compound & space group & system & method & phonon thermal diffusivity D$_{ph}$ [mm²/s] \\
\hline
BiCl$_{6}$In & C2, #5 & at 300 kelvin & ML-r²SCAN+U+rVV10 & 0.6 \\
MgO$_{7}$P$_{2}$Pb & P$\bar{1}$, #2 & at 300 kelvin & ML-DFT-r2SCAN & 0.8 \\
EuPd3O6 & Cmmm & at 300 K & ML-DFT-r2SCAN & 10 \\
In2CCl2 & R-3m & at 300 K & ML-r²SCAN+rVV10 & 3.8 \\